A fitted model's guesses:

ML-r²SCAN+U and HSE06 run on BeAl2TiO6 [Pnma] finished: strongest infrared line = 632 cm-1
ML-r²SCAN+rVV10 and r²SCAN run on KLiSe [Pmna] finished: strongest infrared line = 307 cm-1
ML-r²SCAN+rVV10 and r²SCAN run on TmBr2 [Pbca] finished: strongest infrared line = 135 cm-1
ML-r²SCAN run on Ca₂YTaO₆ [Pc] finished: strongest infrared line = 354 cm-1